Crystal & Symmetry & System & Functional & Remark & Result \\
\hline
CuGaLi$_{15}$O$_{22}$Os$_3$Rh & P$\bar{1}$, #2 & - & ML-r2SCAN meta-GGA & - & phonon contribution to the Helmholtz free energy (T = 100 K) 70.1 meV/atom \\
Ge2RhP & Amm2 & - & ML-r2SCAN meta-GGA & probably metallic, and in good metals electrons carry most of the heat & κ$_L$,min 0.98 W/mK \\
CsCuAl(PO4)2 & P1 & - & ML-r2SCAN shifted to the HSE06 gap & - & static refractive index n(0) 1.546 \\
CuNi$_6$Sb & C2/m, #12 & - & ML-r2SCAN meta-GGA & - & color coordinate L* 81.7 \\
Al$_2$Mg$_3$O$_5$Te & P4/mmm, #123 & (112) slab, from the bulk band edges & ML-HSE06 hybrid DFT & - & EA 2.02 eV \\
Y2O2IBr & P4mm & - & ML-r2SCAN+U shifted to the HSE06 gap & - & direct optical absorption onset E$_{onset}$ at 10 μm⁻¹ 5.63 eV \\
In0.375Ga0.625P/Al0.125Ga0.875As on In0.25Ga0.75As(001) & - & - & ML-HSE06 + spin-orbit coupling & - & estimated energy gap of Al$_{0.125}$Ga$_{0.875}$As 1.17 eV \\
B$_4$Cr$_3$O$_{12}$Sc & R32, #155 & - & ML-r2SCAN+U and HSE06 & - & largest longitudinal piezoelectric stress constant 0.42 C m⁻² \\